Estimated by a model fitted to DFT

boron nitride in F-43m, pair made of carbon at the boron position and scandium at the boron position / ML-HSE / association energy (energy cost of separating the pair) for Fermi energy at mid-gap: 0.32 eV
baddeleyite-type hafnia, pair made of a chromium interstitial and a hydrogen interstitial / surrogate HSE / association energy (energy cost of separating the pair) for neutral defects: 2.16 eV
diamond cubic Si in Fd-3m, B on Si's site next to Sc on Si's site / surrogate HSE / association energy (energy cost of separating the pair) for $\mathrm{B_{Si}}$′ + $\mathrm{Sc_{Si}}^{•}$ -> ($\mathrm{B_{Si}}$–$\mathrm{Sc_{Si}}$)$^{×}$: 0.85 eV
zinc-blende SiGe in F-43m, Sn on Ge's site next to interstitial Li, an ordered alloy / estimated HSE / association energy (energy cost of separating the pair) for Fermi energy at mid-gap: 0.09 eV
monoclinic ZrO2 in P21/c, As on Zr's site next to Li on Zr's site / ML-estimated HSE / association energy (energy cost of separating the pair) for $\mathrm{As_{Zr}}^{•}$ + $\mathrm{Li_{Zr}}$′ -> ($\mathrm{As_{Zr}}$–$\mathrm{Li_{Zr}}$)$^{×}$: 0.86 eV
β-silicon carbide, pair made of tin at the silicon position and a chlorine interstitial / ML-predicted HSE / association energy (energy cost of separating the pair) for Fermi energy at mid-gap: -0.05 eV
β-gallium(III) oxide, pair made of molybdenum at the gallium position and a lithium interstitial / ML-estimated HSE / association energy (energy cost of separating the pair) for $\mathrm{Mo_{Ga}}^{••}$ + $\mathrm{Li_{i}}^{•}$ -> ($\mathrm{Mo_{Ga}}$–$\mathrm{Li_{i}}$)$^{•••}$: -0.71 eV
CuAu-type In$_{0.5}$Ga$_{0.5}$As, pair made of tin at the indium position and a chlorine interstitial, ordered mixed crystal / surrogate HSE / association energy (energy cost of separating the pair) for $\mathrm{Sn_{In}}^{•}$ + $\mathrm{Cl_{i}}$′ -> ($\mathrm{Sn_{In}}$–$\mathrm{Cl_{i}}$)$^{×}$: 0.45 eV
alpha-aluminum oxide, pair made of iron at the aluminum position and silicon at the aluminum position / ML-predicted HSE / association energy (energy cost of separating the pair) for $\mathrm{Fe_{Al}}$′′ + $\mathrm{Si_{Al}}$′ -> ($\mathrm{Fe_{Al}}$–$\mathrm{Si_{Al}}$)′′′: 0.35 eV
zircon-type hafnium silicate, pair made of arsenic at the silicon position and chlorine at the oxygen position / ML-estimated HSE / association energy (energy cost of separating the pair) for $\mathrm{As_{Si}}$′ + $\mathrm{Cl_{O}}^{•}$ -> ($\mathrm{As_{Si}}$–$\mathrm{Cl_{O}}$)$^{×}$: 1.28 eV
2H-MoS2 in P63/mmc, Ga on Mo's site next to a vacancy of Mo / surrogate HSE / association energy (energy cost of separating the pair) for $\mathrm{Ga_{Mo}}$′ + $\mathrm{V_{Mo}}^{×}$ -> ($\mathrm{Ga_{Mo}}$–$\mathrm{V_{Mo}}$)′: 1.14 eV
cassiterite (tin dioxide), pair made of arsenic at the tin position and antimony at the tin position / ML-estimated HSE / association energy (energy cost of separating the pair) for Fermi energy at mid-gap: -0.32 eV
hexagonal lanthana in P-3m1, pair made of beryllium at the lanthanum position and carbon at the oxygen position / ML-predicted HSE / association energy (energy cost of separating the pair) for $\mathrm{Be_{La}}$′ + $\mathrm{C_{O}}$′′ -> ($\mathrm{Be_{La}}$–$\mathrm{C_{O}}$)′′′: 0.49 eV
c-indium(III) oxide, pair made of fluorine at the oxygen position and gallium at the oxygen position / ML-predicted HSE / association energy (energy cost of separating the pair) for Fermi energy at mid-gap: -0.64 eV
gallium arsenide, pair made of yttrium at the gallium position and zinc at the gallium position / ML-HSE / association energy (energy cost of separating the pair) for $\mathrm{Y_{Ga}}^{×}$ + $\mathrm{Zn_{Ga}}$′ -> ($\mathrm{Y_{Ga}}$–$\mathrm{Zn_{Ga}}$)′: 0.03 eV
wurtzite ZnO in P63mc, Te on O's site next to a vacancy of O / ML-HSE / association energy (energy cost of separating the pair) for $\mathrm{Te_{O}}^{×}$ + $\mathrm{V_{O}}^{×}$ -> ($\mathrm{Te_{O}}$–$\mathrm{V_{O}}$)$^{×}$: 0.57 eV